{"compound": "Bi2HfO4S", "space_group": "No. 123", "system": "Bi interstitial", "method": "ML-r2SCAN with HSE06 band edges", "remark": "further charges may be stable", "transition level ε(+/0) measured from the VBM [eV]": 1.66}
{"compound": "orthorhombic Pd3B (010) on cubic LiBr (100)", "method": "ML-r2SCAN+rVV10 with HSE06 band edges", "remark": "this method failed a lab check", "n-type barrier height [eV]": 2.99}
{"compound": "Pm-3m LaZn(110) on I41/amd TbVO4(100)", "method": "ML-r2SCAN+rVV10 with HSE06 band edges", "remark": "this method failed a lab check; 4f levels left out", "n-type barrier height [eV]": 0.31}
{"compound": "Pt2SnS6", "space_group": "No. 12", "system": "N dopant on a S site", "method": "ML-r2SCAN+rVV10 with HSE06 band edges", "remark": "further charges may be stable", "transition level ε(0/-) measured from the VBM [eV]": 1.05}
{"compound": "amorphous SnO2–Al2O3–ZnO (47.9 mol% SnO2, 22.7 mol% Al2O3, 29.4 mol% ZnO)", "method": "ML-r2SCAN+rVV10", "remark": "a learned potential made the glass", "Young's modulus of elasticity [GPa]": 133}
{"compound": "NaGd2Se3", "space_group": "No. 12", "system": "neutral Na vacancy, at the Na-rich extreme", "method": "ML-DFT-r2SCAN", "formation enthalpy [eV]": 1.13}
{"compound": "LaC2/InGaAs2 (110)", "method": "ML-DFT-r2SCAN", "specific interfacial energy [J m⁻²]": -0.40}
{"compound": "In0.875Al0.125P/ZnSe interface on GaAs(001)", "method": "ML-HSE06+SOC", "remark": "this method failed a lab check", "valence band offset of the first layer with respect to the second layer [eV]": 0.49}
{"compound": "MgSiGeI3", "space_group": "No. 1", "system": "(110) facet", "method": "ML-r2SCAN+rVV10", "surface energy γ [J m⁻²]": 0.18}
{"compound": "Ag2CdSnS4", "space_group": "No. 121", "method": "ML-DFT-r2SCAN", "εs": 9.9}
{"compound": "Nb8CoSi3", "space_group": "No. 139", "method": "ML-DFT-r2SCAN", "formation energy per atom [eV/atom]": -0.47}
{"compound": "Sr7CaCo2Ag8Rh14", "space_group": "No. 63", "system": "neutral Sr vacancy, at the Sr-rich extreme", "method": "ML-DFT-r2SCAN", "formation enthalpy [eV]": 3.13}